Estimates from a network trained on simulations.

CuAu (101) on ZrO2 (110) (polar orthorhombic hafnia type) by ML-r2SCAN+rVV10 (remark: this method failed a lab check) → work of separation W_sep 1.18 J/m²
Li (110) on wolframite-type MgWO4 (010) by ML-r2SCAN+rVV10 (remark: this method failed a lab check) → work of separation W_sep 1.09 J/m²
Al3Sc (111) on fluorite-type NiSi2 (111) by ML-r2SCAN+rVV10 (remark: this method failed a lab check) → work of separation W_sep 2.20 J/m²
Pb (001) on zircon-type YPO4 (100) by ML-r2SCAN+rVV10 (remark: this method failed a lab check) → work of separation W_sep 0.41 J/m²
Ga (010) on C (0001) (graphite type) by ML-r2SCAN+rVV10 (remark: this method failed a lab check) → work of separation W_sep 0.33 J/m²
Ni (111) on anti-rutile-type Ti2N (111) by ML-r2SCAN+rVV10 (remark: this method failed a lab check) → work of separation W_sep 3.71 J/m²
Ru (0001) on rutile-type SnO2 (101) by ML-r2SCAN+rVV10 (remark: this method failed a lab check) → work of separation W_sep 2.48 J/m²
Pt (001) on Al-terminated 312 MAX-type Ti3AlC2 (0001) by ML-r2SCAN+rVV10 (remark: this method failed a lab check) → work of separation W_sep 5.21 J/m²